BaAuMg2 (Pnc2) by ML-r2SCAN => solar absorptivity of the opaque material 37.1 %
AlCr3Tc3P (P3m1) by ML-r2SCAN => solar absorptivity of the opaque material 39.5 %
Bi5S2Se5 (C2/m) by ML-r²SCAN+rVV10 => solar absorptivity of the opaque material 54.2 %
AlGaLaMg2 (P-3m1) by ML-r2SCAN => solar absorptivity of the opaque material 40.5 %